Estimated by a model fitted to DFT

When a CsCl-type YAg(111)/hexagonal SrAg5(0001) junction is calculated with ML-r2SCAN+rVV10, the interfacial work of separation is 2.07 J/m².

We ran ML-r2SCAN+rVV10 on a fcc Cu(111)/Cu3Au-type VIr3(111) junction and found that its interfacial work of separation is 4.04 J/m².